Estimates, from a fitted model

For each compound: ML-estimated band gap energy [eV]; ML-estimated bulk modulus [gigapascals]; ML-estimated volume per atom [Å³]; ML-estimated electronic dielectric constant
Co₀.₁₈Mn₀.₈₂Fe₂S₄ is 0.66 67 17.3 11
GaZnRbS₃ is 3.6 32 25 4.2
Na₀.₇K₀.₃ScS₂ is 3.1 55 21 5.3
CaH₂Mo₂S₈ (P2₁/c) is 2.0 24 21 5.9
KBrO₂ is 3.0 20 19.4 2.8
Te₀.₉Se₀.₁ is 0.47 20 33 24
Mn2.97Fe0.03O4 is 1.9 160 10.8 5.2
CdBa₃Se₄ is 2.7 41 32 5.6
Zn₂Si is 0.9 77 17.4 16
NaMn₀.₉₈Zn₀.₀₂As is 0.9 39 21 9
Ag₀.₉₉Cu₀.₀₁HgAsS₃ is 1.9 32 22 7.7
SrTaS₀.₀₅N₀.₉₅O₂ is 2.2 180 13.2 6.5
Ag₃SBr₀.₂I₀.₈ is 1.0 44 23 6.5
MgSn0.47Ge0.53N2 is 3.0 140 12.7 4.7
Cs₀.₉₅Rb₀.₀₅O₂ is 2.0 18 25 2.7
MgVY₂O₆ is 1.6 160 11.3 4.3
Pb₀.₇₁Sn₀.₂₉Se is 0.08 51 28 26
Hg₄GaIn₇Te₁₆ is 1.0 29 34 10
AgAl₀.₉₆Ga₀.₀₄Te₂ is 2.2 44 30 7.1
Cd₀.₆₆Be₀.₃₄S (P6₃mc) is 3.2 71 21 5.2
Sr3Ag8Ge3Se13 is 1.3 41 25 7.3
BaCrSF is 1.4 59 20 5.4
YSmO₃ is 5.4 150 14.5 4.1
Bi₀.₇₄Dy₀.₂₆VO₄ (I4₁/amd) is 2.6 90 14.1 5.1